Surrogate-model predictions for known or invented materials (not first-principles results):

We ran ML-r²SCAN on Mo2ZnN [#194] and found that its cohesive energy with spin-orbit coupling is 4.53 eV/atom.
When neutral V_Mg in Ca3MgSn4S12 [#5] (Mg-rich) is calculated with ML-r2SCAN+rVV10, the change of net moment is -0.02 μB.